A fitted model's guesses for materials that may not exist (not first-principles results).

Br8Cl4Rb4UV2 (space group C2/m, No. 12)
functional: ML-r2SCAN+U
ΔE_f: -1.9 eV/atom